Throughout this document, values are a machine-learned model's estimates of what the named functional would produce, not calculations or measurements. Some random noise has been added.

For $\mathrm{N_{i}}$-$\mathrm{S_{i}}$ in θ-aluminum oxide, the binding energy for neutral pair from neutral constituents (positive means attraction) expected from ML-predicted hybrid DFT (HSE06) is 2.6 eV.
The table lists the ML-predicted hybrid DFT (HSE06) binding energy (positive if they attract) (between neutral defects) for the H-Ag pair (H_Si–Ag_Si) in zincblende SiGe (F-43m, No. 216, an ordered alloy) as about 1.32 eV.
In the ML-predicted DFT (r2SCAN) description of the Be_Si substitutional defect where Hf (hcp) meets Si(001) (remark: an idealized interface), the segregation energy per atom (most stable interface position minus a position inside the semiconductor) is -2.63 eV.
For a system consisting of the Rh(111)/rock salt-type LiF(001) boundary decorated with 1/2 ML of C (remark: not checked against measurements), the ML-predicted DFT (r2SCAN) work of separation after relaxation is 0.1 J/m2.
The short answer is that the ML-predicted DFT (r2SCAN) interface segregation energy for the a-Ti0.8Zr0.2O2/Ge(001) interface with one Mn atom in an interstitial position (remark: an idealized interface; a learned potential made the glass) is about -1.5 eV.
ML-predicted hybrid DFT (HSE06) puts the E_b for neutral defects (positive if bound) for interstitial Ag next to interstitial Cl in diamond-cubic Ge (Fd-3m) at about 1.1 eV.
Note that the ML-predicted DFT (r2SCAN) interfacial dopant segregation energy for Si on a host lattice site at an interface site in the MoSi2/Ge(001) stack (remark: an idealized interface) is about -0.38 eV.
ML-predicted r2SCAN+rVV10 work of separation for Cu(001) bonded to TiO2-terminated cubic perovskite-type BaTiO3(001) with an amount of H equivalent to 0.62 ML in between (remark: this method failed a lab check: a work of adhesion's change between two substrates): about 0.9 J/m2.
The predicted segregation energy (best interface site versus semiconductor bulk, negative values favour pile-up) for the W interstitial at the MoN/Si(001) interface (remark: an idealized interface), using ML-predicted DFT (r2SCAN), is -1.5 eV.
The ML-predicted hybrid DFT (HSE06) value of the association energy for neutral defects (energy cost of separating the pair) for the (Ag_i–Cr_i) defect complex in InGaZnO4 (indium gallium zinc oxide) (No. 10, an ordered alloy) is 0.87 eV.
For the Sc(0001)/ζ-Fe2N-type W2C(111) stack with Cr at a dose of 1.2e15 cm^-2 between the layers (remark: not checked against measurements), ML-predicted DFT (r2SCAN) gives the work of separation (relaxed, with the impurity staying on whichever surface gives the lower energy) as about 3.84 J/m2.
The ML-predicted DFT (r2SCAN) functional places the segregation energy per atom (most stable interface position minus a position inside the semiconductor) for the C-on-Si substitution located at the Si(001)/a-In0.8Nb0.2O1.7 boundary (remark: an idealized interface; a learned potential made the glass) at -1.0 eV.
The ML-predicted DFT (r2SCAN) number for the interface segregation energy of an interface between NiP (relaxed from COD 1537574) and Si(110) containing Be on a host lattice site (remark: an idealized interface) is -1.77 eV.
The binding energy (positive if they attract) (between neutral defects) obtained with ML-predicted hybrid DFT (HSE06) for the Ag–Ag complex (Ag_i–Ag_i) in monoclinic ZrO2 is 0.22 eV.
For the Zn_i defect located at the SiGe(110)/Zn boundary (remark: an idealized interface), ML-predicted DFT (r2SCAN) gives the segregation energy (energy change on moving the dopant from inside the semiconductor to its most stable interface site) as -2.3 eV.
ML-predicted DFT (r2SCAN) | Y(0001)/β-YF3-type YF3(010) with 3.6e14 F atoms per square centimetre between film and substrate (remark: not checked against measurements) | impurity-modified work of separation | 0.9 J/m2
For V3Si (A15) on SiGe(001) with substitutional B at the interface (remark: an idealized interface), the segregation energy per atom (most stable interface position minus a position inside the semiconductor) expected from ML-predicted DFT (r2SCAN) is -1.57 eV.
Based on ML-predicted DFT (r2SCAN), the segregation energy (final minus initial energy as the dopant leaves the semiconductor interior for the best interface site) for an extra H atom between lattice sites at the interface of Ti3Pt5 on Si(111) (remark: an idealized interface) is estimated at -0.97 eV.
